Learned estimates of DFT results for known or invented materials (not calculations):

an ML model of a dielectric-dependent hybrid + SOC predicts that the β-Al₀.₅In₀.₂₅Ga₁.₂₅O₃/β-(AlₓGa₁₋ₓ)₂O₃ (x = 0.75) heterojunction, (001) orientation, at the in-plane lattice constant of β-Ga₂O₃ (remark: this method failed a lab check) has a VBO (first layer − the second layer) of 0.3 eV.

an ML model of a dielectric-dependent hybrid + SOC predicts that the BaₓSr₁₋ₓTiO₃ (x = 0.5)/SrHfₓTi₁₋ₓO₃ (x = 0.5) heterojunction, (001) orientation, at the in-plane lattice constant of SrTiO₃ (remark: this method failed a lab check) has a VBO (first layer − the second layer) of 0.6 eV.

an ML model of a dielectric-dependent hybrid + SOC gives La0.5Y0.5Al0.25Sc0.75O3/BaSnO3 on SrHfO3(001) (remark: this method failed a lab check) a VBO (first layer − the second layer) of 0.6 eV.

an ML model of a dielectric-dependent hybrid + SOC gives the BaSnO₃/BiScO₃ heterojunction, (001) orientation, at the in-plane lattice constant of LaSc₀.₅In₀.₅O₃ (remark: this method failed a lab check) a VBO (first layer − the second layer) of -1.2 eV.

an ML model of a dielectric-dependent hybrid + SOC gives the LaGaₓSc₁₋ₓO₃ (x = 0.25)/YLuO₃ heterojunction, (001) orientation, at the in-plane lattice constant of La₀.₅Bi₀.₅ScO₃ (remark: this method failed a lab check) a VBO (first layer − the second layer) of -0.4 eV.

an ML model of a dielectric-dependent hybrid + SOC predicts that the KₓNa₁₋ₓNbO₃ (x = 0.5)/La₀.₅Y₀.₅Sc₀.₅In₀.₅O₃ heterojunction, (001) orientation, at the in-plane lattice constant of PbHf₀.₅Ge₀.₅O₃ (remark: this method failed a lab check) has a VBO (first layer − the second layer) of 0.3 eV.

an ML model of a dielectric-dependent hybrid + SOC gives the PbTiO₃/Ba₀.₅Ca₀.₅Hf₀.₅Ti₀.₅O₃ heterojunction, (001) orientation, at the in-plane lattice constant of KTaO₃ (remark: this method failed a lab check) a VBO (first layer − the second layer) of 1.3 eV.

an ML model of a dielectric-dependent hybrid + SOC gives the PbZrₓSn₁₋ₓO₃ (x = 0.25)/LaₓY₁₋ₓScO₃ (x = 0.5) heterojunction, (001) orientation, at the in-plane lattice constant of Sr₀.₅Pb₀.₅Hf₀.₇₅Ge₀.₂₅O₃ (remark: this method failed a lab check) a VBO (first layer − the second layer) of 0.6 eV.